{"formula": "orthorhombic Ir₄Sn₃Cr₃NbCa", "sg": "Pnma", "xc": "ML-r²SCAN", "shear modulus [GPa]": 59}
{"formula": "orthorhombic thallium(III) arsenate", "sg": "Pnma", "case": "(110) slab, from the bulk band edges", "xc": "ML-r²SCAN+U", "ionization potential [eV]": 8.40}
{"formula": "C12H19Cl2N3OMn", "sg": "P-1", "xc": "ML-HSE", "estimated energy band gap [eV]": 3.95}
{"formula": "Ca2CdSb2", "sg": "Cmc21", "xc": "ML-r²SCAN and r²SCAN+rVV10", "optical dielectric constant": 10.7}
{"formula": "amorphous Ta69Ca19La12 oxynitride with 55% N", "xc": "ML-r²SCAN+rVV10", "remark": "a learned potential made the glass", "energy of formation from the elements [eV/atom]": -2.19}
{"formula": "In0.1875Ga0.8125Sb/CdS0.1875Se0.8125 on InAs0.3125P0.6875(110)", "xc": "ML-HSE06 + spin-orbit coupling", "remark": "this method failed a lab check", "conduction band lineup (CdS₀.₁₈₇₅Se₀.₈₁₂₅ measured from In₀.₁₈₇₅Ga₀.₈₁₂₅Sb) [eV]": -0.64}
{"formula": "triclinic manganese tetraphosphide", "sg": "P1̄", "case": "Cr_P, defect formation energy minimized over growth conditions", "xc": "ML-r²SCAN with HSE06 band edges", "remark": "further charges may be stable", "defect formation enthalpy with the Fermi energy at midgap [eV]": 2.48}
{"formula": "orthorhombic Mg₂₄V₂SiNi₆Sn₅", "sg": "Cmc2₁", "xc": "ML-r²SCAN", "estimated energy band gap [eV]": 0.00}